Machine-learning estimates for materials that may not exist.

| Crystal | Symmetry | System | Method | Remark | (+/0) CTL above the VBM [eV] |
|---|---|---|---|---|---|
| K2Bi2US6 | C2/m | Y replacing U (YU) | ML-HSE06 | further charges may be stable | 0.39 |
| CaZn3Se4 | P-43m | Se antisite on the Ca site (SeCa) | ML-HSE06 | further charges may be stable | 0.71 |
| YBr3 | P-3c1 | Y interstitial (Y_i) | ML-r2SCAN with HSE06 band edges | further charges may be stable | 4.34 |
| AgScP2Se6 | P-31c | Co on Se's site | ML-r2SCAN+rVV10 with HSE06 band edges | further charges may be stable | 0.54 |
| CdS | P6_3mc | S antisite on the Cd site (SCd) | ML-DD-RSH-CAM | further charges may be stable | 1.20 |
| K2UO2(P2O7) | Pmmn | interstitial H atom (H_i) | ML-DD-RSH-CAM | further charges may be stable | 4.41 |
| C24H28N2 | P-1 | Al on H's site | ML-r2SCAN with HSE06 band edges | further charges may be stable | 1.20 |
| Rb4Re2O9 | P2_1 | O interstitial (O_i) | ML-r2SCAN+rVV10 with HSE06 band edges | further charges may be stable | 1.19 |
| LiMg2AlTe4 | I-42m | Li antisite on the Mg site (LiMg) | ML-HSE06 | further charges may be stable | 0.31 |
| As2Te2Se | R-3m | interstitial H atom (H_i) | ML-r2SCAN+rVV10 with HSE06 band edges | further charges may be stable | 0.69 |
| Cd2(C2O4)Cl2·2H2O | C2/m | F on O's site | ML-r2SCAN with HSE06 band edges | further charges may be stable | 3.06 |
| Cd2GeSiP4 | I-4 | In replacing Cd (InCd) | ML-r2SCAN with HSE06 band edges | further charges may be stable | 2.01 |
| ordered Sr0.5Ca0.5O | I4_1/amd | Pr replacing Sr (PrSr) | ML-r2SCAN with HSE06 band edges | further charges may be stable; 4f levels left out | 4.98 |
| LaY7O12 | C2/c | Zr replacing Y (ZrY) | ML-HSE06 | further charges may be stable | 4.94 |
| As2S3 | P21/c | F on S's site | ML-DD-RSH-CAM | further charges may be stable | 1.55 |
| LaCuTeS | P2_1/c | Zr replacing La (ZrLa) | ML-HSE06 | further charges may be stable | 0.93 |
| SrPbTeSe6 | P312 | Se vacancy | ML-DD-RSH-CAM | further charges may be stable | 0.63 |
| V2O3(SeO3)2 | P2_1/c | Ir replacing O (Ir_O) | ML-r2SCAN+rVV10 with HSE06 band edges | further charges may be stable | 2.29 |
| RbTmO2 | R-3m | V on Tm's site | ML-r2SCAN with HSE06 band edges | further charges may be stable; 4f levels left out | 2.73 |
| SrLa2O4 | Pnma | vacant O site (VO) | ML-r2SCAN with HSE06 band edges | further charges may be stable | 4.29 |
| ZnCd3Se2O2 | P-43m | Li replacing Zn (LiZn) | ML-DD-RSH-CAM | further charges may be stable | 0.28 |
| BaO2 | C2/c | Si replacing O (SiO) | ML-r2SCAN with HSE06 band edges | further charges may be stable | 1.77 |
| KSbTe2 | R-3m | F on Te's site | ML-HSE06 | further charges may be stable | 1.02 |
| Hf3SnO8 | P2 | Nb replacing Hf (NbHf) | ML-HSE06 | further charges may be stable | 4.00 |